{"formula": "LiNZn2Zr3", "sg": "Fd-3m", "xc": "ML-r²SCAN, from the Fermi surface", "average unscreened plasma frequency [eV]": 1.7}
{"formula": "CoPt2Zn", "sg": "I4/mmm", "xc": "ML-DFT-r2SCAN", "Drude plasma frequency [eV]": 6.2}
{"formula": "La2S2ScTe2", "sg": "I4/mmm", "xc": "ML-r²SCAN+rVV10", "Drude plasma frequency [eV]": 2.5}
{"formula": "MgMn6N2Zn", "sg": "R-3m", "xc": "ML-DFT-r2SCAN", "Drude plasma frequency [eV]": 2.0}
{"formula": "Co2GaSb3", "sg": "P-4m2", "xc": "ML-r²SCAN, from the Fermi surface", "average unscreened plasma frequency [eV]": 3.5}
{"formula": "ScTiZn2", "sg": "Fm-3m", "xc": "ML-DFT-r2SCAN", "Drude plasma frequency [eV]": 3.0}
{"formula": "Au2Ni2RuSc5", "sg": "P4/mmm", "xc": "ML-DFT-r2SCAN", "Drude plasma frequency [eV]": 5.1}
{"formula": "TaMoPd2", "sg": "P4/mmm", "xc": "ML-DFT-r2SCAN", "Drude plasma frequency [eV]": 5.6}
{"formula": "Al3O2Y9", "sg": "P-3m1", "xc": "ML-DFT-r2SCAN", "Drude plasma frequency [eV]": 2.4}
{"formula": "GaRu4Sc5", "sg": "P4/mmm", "xc": "ML-DFT-r2SCAN", "Drude plasma frequency [eV]": 5.6}
{"formula": "As3Ca2Ni4Zn", "sg": "P-4m2", "xc": "ML-DFT-r2SCAN", "Drude plasma frequency [eV]": 4.0}
{"formula": "CuPtSi2Tm", "sg": "P4mm", "xc": "ML-DFT-r2SCAN", "Drude plasma frequency [eV]": 5.5}